Approximate values from a learned model for possibly hypothetical materials (not first-principles results)

orthorhombic Na$_{3}$AsSe$_{4}$ (Pnma) / ML-r2SCAN+rVV10 / formation energy per atom -0.83 eV/atom
Fm-3m NaBr(110) on P-4m2 Si3Ge(112) [diamond structure (110)] / ML-r2SCAN+rVV10 (remark: this method failed a lab check) / work of separation W$_{sep}$ 0.54 J/m2
tetragonal BaPd$_{2}$S$_{3}$ (P4$_{1}$2$_{1}$2) / ML-r2SCAN and r2SCAN+rVV10 / ε(0) 15.7
rock-salt plutonium antimonide / ML-PBEsol / electrical resistivity at 300 K 46.1 μΩ-cm
monoclinic Pr$_{4}$PdO$_{7}$ (C2/m), oxygen monovacancy / ML-HSE06 (remark: further charges may be stable; 4f levels left out) / ε(0/+) − E$_{v}$ 1.37 eV
tetragonal Co$_{9}$Cu$_{27}$Ge$_{4}$(100) slab (P4/nnc) / ML-r2SCAN / work function Φ 4.62 eV
tetragonal HoIn$_{2}$Si$_{2}$ (I4/mmm) / ML-r2SCAN / ħω_p 5.41 eV
orthorhombic Co$_{3}$FeO$_{6}$ (Pnma) / ML-r2SCAN+U and HSE06 / clamped-ion dielectric permittivity ε(∞) 6.63
monoclinic Y$_{2}$Fe$_{2}$Sn$_{2}$C (C2/m) / ML-HSE06 / predicted E$_{g}$ 0.00 eV
monoclinic Y$_{2}$Zr$_{2}$Al$_{2}$Zn$_{20}$Au$_{3}$ (P2/m) / ML-r2SCAN / bulk modulus B 106 GPa
In$_{0.125}$Ga$_{0.875}$As/In$_{0.3125}$Ga$_{0.6875}$As$_{0.3125}$P$_{0.6875}$, (001) orientation, at the in-plane lattice constant of GaAs / ML-HSE06+SOC (remark: this method failed a lab check) / E$_{v}$(first layer) - E$_{v}$(second layer) 0.33 eV
rhombohedral elemental bismuth (Bi) (R$\bar{3}$m), dilute Se solute / ML-r2SCAN+rVV10 / heat of solution with respect to the pure elemental solute -0.08 eV